ML estimates for real and hypothetical materials

[ML-r2SCAN] Ba6Ga2O9 in Cmcm, #63: hole effective mass mh* = 5.1 m₀